A (11-20)-oriented surface of Y3Lu2Fe5O15 (yttrium lutetium iron oxide) [R-3c] (from the bulk band edges) was studied in ML-r2SCAN+U, where its ionization energy equals 5.1 eV. The (023) surface of Ba2CrPuO6 [Cmcm] (from the bulk band edges) was studied in ML-r2SCAN+U+rVV10, where its ionization energy equals 4.5 eV. The (010) surface of Au3ZnP7 [P21/m] (from the bulk band edges) was studied in ML-DFT-r2SCAN, where its ionization energy equals 4.7 eV. Within ML-DFT-HSE06, a (101)-oriented surface of Na6Li2AgSb3 (sodium lithium silver antimonide) [I4mm] (from the bulk band edges) is found to have an ionization energy of 3.1 eV. Within ML-DFT-r2SCAN, a (10-10)-oriented surface of Na2SiTeO6 [P-31c] (from the bulk band edges) is found to have an ionization energy of 6.5 eV. A (120)-oriented surface of magnesium ditantalate [Pmn21] (from the bulk band edges) was studied in ML-DFT-r2SCAN, where its ionization energy equals 7.9 eV. Within ML-r2SCAN+rVV10, the (001) surface of LaBiOS2 [P4/nmm] (from the bulk band edges) is found to have an ionization energy of 5.4 eV. Within ML-DFT-HSE06, the (0001) surface of NaPmS2 [P-3m1] (from the bulk band edges) (remark: 4f levels left out) is found to have an ionization energy of 4.0 eV. A (100)-oriented surface of K3Zn2F7 (potassium zinc fluoride) [Pm] (from the bulk band edges) was studied in ML-r2SCAN+U, where its ionization energy equals 6.0 eV. A (001)-oriented surface of silver(I) selenate [Fddd] (from the bulk band edges) was studied in ML-DFT-HSE06, where its ionization energy equals 7.6 eV. A (0001)-oriented surface of CaAgCrF6 (calcium silver chromium fluoride) [P-31c] (from the bulk band edges) was studied in ML-r2SCAN+U, where its ionization energy equals 6.1 eV. A (100)-oriented surface of spinel nickel orthogermanate (from the bulk band edges) was studied in ML-r2SCAN+U, where its ionization energy equals 7.6 eV. A (001)-oriented surface of In3AlO6 (indium aluminum oxide) [P-1] (from the bulk band edges) was studied in ML-DFT-HSE06, where its ionization energy equals 7.5 eV. The (10-2) surface of Y2AlMoO6 [P21/c] (from the bulk band edges) was studied in ML-DFT-r2SCAN, where its ionization energy equals 4.1 eV. Within ML-DFT-HSE06, a (100)-oriented surface of Sr3MgPtO6 (strontium magnesium platinum oxide) [C2/c] (from the bulk band edges) is found to have an ionization energy of 3.9 eV. Within ML-r2SCAN+rVV10, a (01-11)-oriented surface of Mg3Ca6SiSb2N2 [P-3m1] (from the bulk band edges) is found to have an ionization energy of 2.8 eV.